ML-r2SCAN+rVV10 gives CH₃CsN₂O (space group P2₁2₁2₁) (remark: without LO-TO splitting) a maximum zone-center phonon frequency (no LO-TO splitting) of 3539 1/cm.
ML-r2SCAN+rVV10 gives non-crystalline Si₀.₅Hf₀.₃₅B₀.₁₅O₀.₆₃N₀.₈₇ (remark: a learned potential made the glass) an elastic modulus (E) of 147 GPa.
ML-r2SCAN predicts that non-crystalline TiO₂-ZrO₂ (molar ratio 59:41) (remark: a learned potential made the glass) has a static dielectric constant of 28.
ML-PBEsol predicts that Ti₄NbC₄ (space group C2/m) has a bulk resistivity at room temperature of 19 μΩ·cm.